Formula, Symmetry, Functional, Product of resistivity and electron mean free path along the most favourable axis [×10⁻¹⁶ Ω m²]
Mg4ScNb3N8, #166, ML-DFT-r2SCAN, 13.9
La3Ag4Ir2, #12, ML-DFT-r2SCAN, 19.0
Sr3MgHf2O9, #164, ML-DFT-r2SCAN, 30.3
RhIn2Sn, #136, ML-DFT-r2SCAN, 17.8